Estimates for ideal, clean interfaces

Task: estimate the surrogate r²SCAN+rVV10 result for anti-ThCr2Si2-type Gd2BiO2(001) on top of orthorhombic calcium zirconate (001) (remark: this method failed a lab check: work of separation).
Answer: work per unit area to separate the interface into two free surfaces 1.54 J m-2

Q: What does surrogate r²SCAN+rVV10 give for rhombohedral nickel(II) sulfide (10-11) on top of tetragonal tin(IV) fluoride (001) (remark: this method failed a lab check: work of separation)?
A: The work per unit area to separate the interface into two free surfaces is 0.28 J m-2.

Task: estimate the surrogate r²SCAN+rVV10 result for P63/mmc Ti2GaC(0001) on P-3m1 Hf2N2S(0001) (remark: this method failed a lab check: work of separation).
Answer: work per unit area to separate the interface into two free surfaces 3.51 J m-2

Task: estimate the surrogate r²SCAN+rVV10 result for orthorhombic silver sulfate (011) on top of tetragonal AlInP2(112) [zincblende (110)].
Answer: work per unit area to separate the interface into two free surfaces 1.57 J m-2